Formula & Symmetry & System & Functional & Remark & Result \\
\hline
In$_{3}$SbSe$_{6}$ & P2$_{1}$/m & selenium-site vacancy (VSe), optimal growth conditions for forming the defect & ML-r2SCAN+rVV10 with HSE06 band edges & further charges may be stable & defect formation energy with E$_{F}$ halfway between the VBM and CBM 0.60 eV \\
glassy Si-Mg-O-N (cation ratio Si:Mg = 52:48, N/(N+O) = 0.05) & - & - & ML-r2SCAN+rVV10 & a learned potential made the glass & energy of formation -2.88 eV/atom \\
CsKBiAu & P21/m & - & ML-DFT (r2SCAN) & - & hole effective mass m$_{p}$* 1.79 m_0 \\
glassy Sb–Te–S (13 at.% Sb, 10 at.% Te and 77 at.% S) & - & - & ML-r2SCAN+D3 & a learned potential made the glass & predicted energy gap excluding band tails 1.42 eV \\
glassy Hf-Zr-Al-O-N (cation ratio Hf:Zr:Al = 56:32:12, N/(N+O) = 0.26) & - & - & ML-r2SCAN+rVV10 & a learned potential made the glass & dens. 7.83 g/cm³ \\
Y$_{6}$GaTe$_{3}$O$_{2}$ & C2/m & (131) face & ML-r2SCAN+rVV10 & - & specific surface energy 0.82 J m⁻² \\
Cs$_{4}$SeF$_{2}$ & Cmcm & - & ML-r2SCAN+rVV10 & - & rigidity modulus 7.8 GPa \\
NaMg$_{4}$As$_{2}$P & P4/mmm & - & ML-hybrid DFT (HSE06) & - & predicted energy band gap 1.75 eV \\
glassy W–B–N (59 at.% W, 15 at.% B and 26 at.% N) & - & - & ML-DFT (r2SCAN) & a learned potential made the glass; the modulus is about 15% above a fully relaxed glass's & modulus of elasticity 250 GPa \\
InSbO$_{3}$ & R-3 & - & ML-r2SCAN+rVV10 & - & enthalpy of formation -1.62 eV/atom \\
In$_{8}$B$_{5}$As$_{8}$N$_{5}$ & P4/nmm & (101) face & an ML model of the study of adsorption in HSE06 (starting from r2SCAN's structures) & - & hybrid-DFT (HSE06) adsorption energy for *S -0.62 eV \\
MgZn7Mo8S32 & P1 & interstitial H & an ML model of the study of a defect (r2SCAN, against HSE06's band edges) & further charges may be stable & mid-gap defect formation energy in the most favourable chemical-potential limit 0.83 eV \\
monolayer GeSe on Os(0001) & - & - & ML-r2SCAN+rVV10 with HSE06 band edges & this method failed a lab check & Schottky barrier height for electrons 0.86 eV \\
Cu$_{2}$CdSnTeSe$_{3}$ & Cm & selenium-site vacancy (VSe), optimal growth conditions for forming the defect & ML-r2SCAN+rVV10 with HSE06 band edges & further charges may be stable & defect formation energy with E$_{F}$ halfway between the VBM and CBM 1.30 eV \\
Si$_{1-x}$Ge$_{x}$ (x = 0.71875)/Si$_{1-x}$Ge$_{x}$ (x = 0.6875) on a (001) Si substrate & - & - & ML-HSE06 + spin-orbit coupling & this method failed a lab check & valence band lineup (Si$_{0.28125}$Ge$_{0.71875}$ measured from Si$_{0.3125}$Ge$_{0.6875}$) 0.03 eV \\
MgAg$_{2}$Au & I-4m2 & - & ML-DFT (r2SCAN) & - & plasma frequency ω$_{p}$ 8.11 eV \\
YMgIr$_{2}$Mn & Imm2 & - & ML-DFT (r2SCAN) & - & plasma frequency ω$_{p}$ 3.23 eV \\
glassy TeBNbGeO$_{x}$ (Te:B:Nb:Ge = 59:17:16:8) & - & - & ML-r2SCAN+rVV10 & a learned potential made the glass & dens. 4.93 g/cm³ \\
LaIn$_{2}$VO$_{8}$ & Cmmm & - & ML-DFT (r2SCAN) & - & ε(0) 47.1 \\
Pb2ZrTiO6 & Amm2 & - & ML-DFT (r2SCAN) & - & predicted energy band gap 2.83 eV \\
BaTiO$_{3}$(100) [P4mm] deposited on CuInS$_{2}$(101) [I-42d] & - & - & ML-r2SCAN+rVV10 with HSE06 band edges & - & valence band lineup (BaTiO$_{3}$ measured from CuInS$_{2}$) -1.87 eV \\
FeC$_{3}$ON$_{3}$ & Pbca & (001) face & ML-DFT (r2SCAN) & - & ionization energy 6.18 eV \\
Ba$_{2}$NiMoO$_{6}$ & Fm-3m & (100) face, from the bulk band edges & ML-hybrid DFT (HSE06) & - & ionization energy 4.98 eV \\
SrHf$_{x}$Ti$_{1-x}$O$_{3}$ (x = 0.5)/LaSc$_{x}$Lu$_{1-x}$O$_{3}$ (x = 0.75) on a (001) Ba$_{0.5}$Ca$_{0.5}$ZrO$_{3}$ substrate & - & - & an ML model of a dielectric-dependent hybrid + spin-orbit coupling & this method failed a lab check & conduction band lineup (LaSc$_{0.75}$Lu$_{0.25}$O$_{3}$ measured from SrHf$_{0.5}$Ti$_{0.5}$O$_{3}$) 1.85 eV \\
Co$_{3}$Al$_{2}$P$_{2}$ & Cmmm & (010) face & ML-RPBE & - & ΔE$_{ads}$(CO) at the RPBE level -0.77 eV \\
Ir(001) on NaTaO$_{3}$(010) & - & - & ML-r2SCAN+rVV10 & this method failed a lab check & work of separation W$_{sep}$ 0.82 J m⁻² \\
glassy Nb–Al–H (38 at.% Nb, 26 at.% Al and 36 at.% H, 1.964 g/cm3) & - & - & ML-r2SCAN+rVV10 & a learned potential made the glass & modulus of elasticity 125 GPa \\
Na4CaAs2 & R-3m & - & ML-DFT (r2SCAN) & - & hole effective mass m$_{p}$* 0.98 m_0 \\
Mg$_{4}$HfN$_{4}$ & C2/m & (100) face & ML-r2SCAN+rVV10 & - & ionization energy 3.93 eV \\
a-Al$_{2}$O$_{3}$ covered by SbSc & - & - & ML-DFT (r2SCAN) & a learned potential made the glass; this method failed a lab check & WF_eff 3.57 eV \\
AlP(111)A [F-43m] grown on IrGe$_{4}$(10-11) [P3$_{1}$21] & - & - & ML-r2SCAN+rVV10 & this method failed a lab check & work of separation W$_{sep}$ 1.84 J m⁻² \\
glassy In–Te–S (35 at.% In, 51 at.% Te and 14 at.% S) & - & - & ML-r2SCAN+rVV10 & a learned potential made the glass & modulus of elasticity 27.1 GPa \\